Estimated by a model fitted to DFT

1. fcc Au(110)/cubic SrHg(110): ML-estimated r²SCAN+rVV10 W_sep 2.5 J/m²